Machine-learning estimates for known or invented materials (not simulated directly)

Calculations on an iridium (111)/yttrium fluoride (010) stack with ML-r2SCAN+rVV10 with HSE06 band edges yield a Schottky barrier to the conduction band of 4.5 eV.
With ML-r2SCAN+rVV10 with HSE06 band edges, we obtain for an iridium (111)/corundum-structured indium oxide (11−20) stack a Schottky barrier to the conduction band of -0.1 eV.